Estimates for ideal, clean interfaces

Q: What does ML-estimated r2SCAN+rVV10 give for RuAl(100) [Pm-3m] on CoPt(001) [P4/mmm]?
A: The W_sep is 4.4 J m-2.